1. film of SrNbO$_3$ (100) [Pnma] on Si$_3$N$_4$ (10$\bar{1}$0) [P31c]: ML-r2SCAN+rVV10 with HSE06 band edges (remark: this method failed a lab check) electron barrier 3.48 eV
2. film of Bi (01$\bar{1}$2) [R$\bar{3}$m] on Ag$_2$O (100) [Pn$\bar{3}$m], fit 3: ML-r2SCAN+rVV10 with HSE06 band edges (remark: this method failed a lab check) electron barrier 0.10 eV
3. film of Ti$_5$Si$_3$ (10$\bar{1}$0) [P6$_3$/mcm] on Bi$_4$Ge$_3$O$_{12}$ (110) [I$\bar{4}$3d]: ML-r2SCAN+rVV10 with HSE06 band edges (remark: this method failed a lab check) electron barrier 1.54 eV
4. film of Al (100) [Fm$\bar{3}$m] on AgTaF$_6$ (001) [P4$_2$/mcm]: ML-r2SCAN+rVV10 with HSE06 band edges (remark: this method failed a lab check) electron barrier 1.54 eV
5. film of NdSe (100) [Fm$\bar{3}$m] on AgAlSe$_2$ (101) [I$\bar{4}$2d]: ML-r2SCAN+rVV10 with HSE06 band edges (remark: this method failed a lab check; 4f levels left out) electron barrier 0.46 eV
6. film of TaNi$_2$ (110) [I4/mmm] on YF$_3$ (010) [Pnma]: ML-r2SCAN+rVV10 with HSE06 band edges (remark: this method failed a lab check) electron barrier 3.45 eV
7. Fm-3m TaC(100) on Fm-3m LaP(100): ML-r2SCAN+rVV10 with HSE06 band edges (remark: this method failed a lab check) electron barrier -0.41 eV
8. film of HfSiS (001) [P4/nmm] on ZnS (100) [F$\bar{4}$3m]: ML-r2SCAN+rVV10 with HSE06 band edges (remark: this method failed a lab check) electron barrier 2.57 eV
9. film of TaC (100) [Fm$\bar{3}$m] on Y$_2$SiO$_5$ (10$\bar{1}$) [C2/c]: ML-r2SCAN+rVV10 with HSE06 band edges (remark: this method failed a lab check) electron barrier 1.96 eV
10. I4/mmm VNi3(001) on I4/mmm Na2HgO2(001): ML-r2SCAN+rVV10 with HSE06 band edges (remark: this method failed a lab check) electron barrier 0.91 eV
11. film of PtSe$_2$ (0001) [P$\bar{3}$m1] on CdS (0001)A [P6$_3$mc]: ML-r2SCAN+rVV10 with HSE06 band edges (remark: this method failed a lab check) electron barrier 1.20 eV
12. film of Ta$_2$C (0001) [P$\bar{3}$m1] on SiO$_2$ (101) [P4$_1$2$_1$2]: ML-r2SCAN+rVV10 with HSE06 band edges (remark: this method failed a lab check) electron barrier 2.68 eV
13. film of VB$_2$ (10$\bar{1}$1) [P6/mmm] on SrO$_2$ (001) [I4/mmm]: ML-r2SCAN+rVV10 with HSE06 band edges (remark: this method failed a lab check) electron barrier 3.46 eV
14. film of Ag (100) [Fm$\bar{3}$m] on MnTiO$_3$ (0001) [R$\bar{3}$]: ML-r2SCAN+rVV10 with HSE06 band edges (remark: this method failed a lab check) electron barrier 1.44 eV
15. film of Cu (111) [Fm$\bar{3}$m] on CsPbF$_3$ (110) [Pm$\bar{3}$m]: ML-r2SCAN+rVV10 with HSE06 band edges (remark: this method failed a lab check) electron barrier 1.49 eV
16. film of Mg (10$\bar{1}$1) [P6$_3$/mmc] on AgGaSe$_2$ (103) [I$\bar{4}$2d]: ML-r2SCAN+rVV10 with HSE06 band edges (remark: this method failed a lab check) electron barrier 0.10 eV
17. film of Ti$_5$Si$_3$ (10$\bar{1}$0) [P6$_3$/mcm] on Ca$_3$BN$_3$ (110) [P4/mmm]: ML-r2SCAN+rVV10 with HSE06 band edges (remark: this method failed a lab check) electron barrier -0.13 eV
18. Pm-3n V3Sn(100) on Fm-3m BaS(100): ML-r2SCAN+rVV10 with HSE06 band edges (remark: this method failed a lab check) electron barrier 0.39 eV
19. film of Ti$_5$Si$_4$ (001) [P4$_1$2$_1$2] on LiI (100) [Fm$\bar{3}$m], fit 2: ML-r2SCAN+rVV10 with HSE06 band edges (remark: this method failed a lab check) electron barrier 2.14 eV
20. film of HfTe$_3$ (10$\bar{1}$) [P2$_1$/m] on IrF$_3$ (10$\bar{1}$4) [R$\bar{3}$c]: ML-r2SCAN+rVV10 with HSE06 band edges (remark: this method failed a lab check) electron barrier 2.14 eV
21. film of CoSi$_2$ (110) [Fm$\bar{3}$m] on MoS$_2$ (0001) [P6$_3$/mmc]: ML-r2SCAN+rVV10 with HSE06 band edges (remark: this method failed a lab check) electron barrier 0.64 eV
22. film of TiN (100) [Fm$\bar{3}$m] on Mg$_2$Ge (110) [Fm$\bar{3}$m]: ML-r2SCAN+rVV10 with HSE06 band edges (remark: this method failed a lab check) electron barrier 0.14 eV
23. film of TiB (101) [Pnma] on Sr$_2$Ge (010) [Pnma]: ML-r2SCAN+rVV10 with HSE06 band edges (remark: this method failed a lab check) electron barrier 0.25 eV
24. film of Ta$_2$Si (112) [I4/mcm] on LiO (11$\bar{2}$0) [P6$_3$/mmc]: ML-r2SCAN+rVV10 with HSE06 band edges (remark: this method failed a lab check) electron barrier 1.58 eV
25. P63/mmc Zr(0001) on Pca21 Bi2MoO6(110): ML-r2SCAN+rVV10 with HSE06 band edges (remark: this method failed a lab check) electron barrier 0.14 eV
26. film of Ag (111) [Fm$\bar{3}$m] on GeO$_2$ (100) [P4$_2$/mnm]: ML-r2SCAN+rVV10 with HSE06 band edges (remark: this method failed a lab check) electron barrier -0.20 eV
27. film of YAg (100) [Pm$\bar{3}$m] on B$_6$O (01$\bar{1}$2) [R$\bar{3}$m]: ML-r2SCAN+rVV10 with HSE06 band edges (remark: this method failed a lab check) electron barrier 0.86 eV
28. film of MoB$_2$ (10$\bar{1}$4) [R$\bar{3}$m] on TlBiTe$_2$ (0001) [R$\bar{3}$m]: ML-r2SCAN+rVV10 with HSE06 band edges (remark: this method failed a lab check) electron barrier -0.46 eV
29. film of NbAs (101) [I4$_1$md] on TlInSe$_2$ (100) [I4/mcm], fit 3: ML-r2SCAN+rVV10 with HSE06 band edges (remark: this method failed a lab check) electron barrier 0.07 eV
30. film of Bi (01$\bar{1}$5) [R$\bar{3}$m] on HoN (100) [Fm$\bar{3}$m]: ML-r2SCAN+rVV10 with HSE06 band edges (remark: this method failed a lab check; 4f levels left out) electron barrier 0.06 eV
31. film of NbAs (103) [I4$_1$md] on Ag$_2$SO$_4$ (011) [Fddd]: ML-r2SCAN+rVV10 with HSE06 band edges (remark: this method failed a lab check) electron barrier 1.00 eV
32. film of ZrMo$_2$ (110) [Fd$\bar{3}$m] on C (110) [Fd$\bar{3}$m]: ML-r2SCAN+rVV10 with HSE06 band edges (remark: this method failed a lab check) electron barrier 4.28 eV